Calculated results with some random noise added

Formula; Case; Functional; Remark; Ε(+2/+1) above the valence band maximum [eV]
Si-I; substitutional Ag on the Si sublattice; approximate HSE06; at or just beyond a band edge in HSE06; -0.12